Neural-network predictions (not simulated directly)

* In4Sb2As3P3 [#160]: ML-r²SCAN+rVV10 estimated energy band gap 0.00 eV
* ThCsS2F [#11]: ML-r²SCAN+rVV10 estimated energy band gap 3.36 eV